A fitted model's guesses for known or invented materials

A neutral Na vacancy (VNa) in Na3Mg12Ga3Rh2 (P-42m, #111) (Na-rich growth conditions) was studied in ML-DFT-r2SCAN, where its formation energy equals 0.74 eV.
Within ML-r²SCAN+U and PBEsol+U, As12MnO20 (C2, #5) is found to have an optical dielectric constant of 3.90.
Within ML-r²SCAN+rVV10 with HSE06 band edges, Sb2S3 (100) with a Cu (100) overlayer (remark: this method failed a lab check) is found to have a Schottky barrier to the conduction band of 0.60 eV.
The Tl–B antisite pair in HfTlB (R-3m, #166) (charge: 0) was studied in ML-DFT-r2SCAN, where its formation energy of a close antisite pair equals 4.77 eV.
As2Te3 (001) covered by LaYO3 (100) was studied in ML-r²SCAN+rVV10 with HSE06 band edges, where its barrier height for holes going from LaYO3 to As2Te3 equals -2.38 eV.
Within ML-r²SCAN with HSE06 band edges, N on O's site in Pb(OH)I (Pnma) (remark: further charges may be stable) is found to have an acceptor level (0/-) above Ev of 0.94 eV.
Li on Ge's site in LiAg7GeP2S7 (R3m) was studied in ML-r²SCAN with HSE06 band edges (remark: further charges may be stable), where its acceptor level (0/-) above Ev equals 0.12 eV.
A neutral Zn vacancy (VZn) in Zn5Te4S (I-4, #82) (Zn-rich growth conditions) was studied in ML-r²SCAN+rVV10, where its formation energy equals 2.71 eV.
a-ScPO4/Ge was studied in ML-r²SCAN with hybrid band edges (remark: a learned potential made the glass; this method failed a lab check), where its CBO (ScPO4 relative to Ge) equals 3.78 eV.
C14H4O6 (P21/c, #14) was studied in ML-DFT-r2SCAN, where its effective mass (holes) equals 4.3 m₀.
Y10Ge3Se7 (C2/m) was studied in ML-DFT-r2SCAN, where its elastic shear modulus equals 48.9 GPa.
Within ML-r²SCAN+rVV10 with HSE06 band edges, C2/m MgV2O6(001) on C2/m Ga4GeO8(20-1) is found to have a barrier height for holes going from MgV2O6 to Ga4GeO8 of 1.08 eV.